Estimates for ideal, clean interfaces

At the ML-predicted r2SCAN+rVV10 level, monoclinic Pd7Se2(001) deposited on tetragonal ZnGa2Se4(100) (remark: this method failed a lab check: work of separation) shows a work per unit area to separate the interface into two free surfaces of 1.18 J/m2. According to ML-predicted r2SCAN+rVV10, cubic Sr3SnO(100) deposited on hexagonal AlN(10-10) (remark: this method failed a lab check: work of separation) has a work per unit area to separate the interface into two free surfaces of 1.78 J/m2. According to ML-predicted r2SCAN+rVV10, cubic LaNi2(110) deposited on TaN(10-10) (P-62m) has a work per unit area to separate the interface into two free surfaces of 3.63 J/m2. At the ML-predicted r2SCAN+rVV10 level, rhombohedral Y2C(10-14) deposited on cubic ZrN(100) shows a work per unit area to separate the interface into two free surfaces of 2.01 J/m2. According to ML-predicted r2SCAN+rVV10, rhombohedral Ni3S2(01-12) deposited on hexagonal Hf5Si3(10-10) has a work per unit area to separate the interface into two free surfaces of 4.13 J/m2. At the ML-predicted r2SCAN+rVV10 level, P63/mmc TiSe(10-10) on Cmcm ZrSi(010) shows a work per unit area to separate the interface into two free surfaces of 1.22 J/m2. According to ML-predicted r2SCAN+rVV10, cubic Li2Te(111) deposited on cubic InP(111)B has a work per unit area to separate the interface into two free surfaces of 0.67 J/m2. At the ML-predicted r2SCAN+rVV10 level, B27-TiB(101) deposited on WC-type MoP(10-11) shows a work per unit area to separate the interface into two free surfaces of 4.12 J/m2.